These calculated values have been blurred a little, so none is exact.

The approximate r²SCAN migration barrier within the (0 0 1) plane for Pd migration by the interstitial mechanism in YOF (R-3m, rhombohedral, charge 0) is about 1.64 eV.
System: Al interstitial migration in rutile TiO₂ (P4₂/mnm, charge state +3); functional: approximate r²SCAN; energy barrier for migration along [0 0 1]: 0.39 eV.
With approximate r²SCAN, the 3D migration barrier for Ni interstitial migration in garnet Y₃Al₅O₁₂ (Ia-3d, charge state +2, unpaired electrons: 2) is 0.84 eV.
For a system consisting of Si interstitial migration in rhombohedral LiTaO₃ (R3c, charge state +4), the approximate r²SCAN 3D migration barrier is about 2.6 eV.
